Neural-network predictions (not first-principles results).

Rb4LaOsF13 (space group P-1)
functional: ML-r²SCAN
formation energy with spin-orbit coupling: -2.97 eV/atom

Rh5RuB4 (space group C2/m, #12)
functional: ML-r²SCAN
formation energy with spin-orbit coupling: -0.31 eV/atom

Pd9ScTe2 (space group P4/mmm, #123)
functional: ML-r²SCAN
formation energy with spin-orbit coupling: -0.40 eV/atom

Ni3Y (space group R-3, #148)
functional: ML-r²SCAN
formation energy with spin-orbit coupling: -0.32 eV/atom

TbAlInP2Au4 (space group Cmcm)
functional: ML-r²SCAN
formation energy with spin-orbit coupling: -0.54 eV/atom

HgSc3O (space group Pm-3m, #221)
functional: ML-r²SCAN+rVV10
formation energy with spin-orbit coupling: -1.64 eV/atom

Sn2Cu4Sc3Si2 (space group Immm, #71)
functional: ML-r²SCAN
formation energy with spin-orbit coupling: -0.54 eV/atom

SnHf5Si2 (space group I4/mcm, #140)
functional: ML-r²SCAN
formation energy with spin-orbit coupling: -0.68 eV/atom

Pd7As2Se (space group I4/mmm, #139)
functional: ML-r²SCAN
formation energy with spin-orbit coupling: -0.28 eV/atom

Y4SiAsTe2 (space group Cm)
functional: ML-r²SCAN+rVV10
formation energy with spin-orbit coupling: -1.54 eV/atom

Co3Sn3P4Au2 (space group Pmma)
functional: ML-r²SCAN
formation energy with spin-orbit coupling: -0.21 eV/atom

Pt4AuCoHf2 (space group Amm2, #38)
functional: ML-r²SCAN
formation energy with spin-orbit coupling: -0.82 eV/atom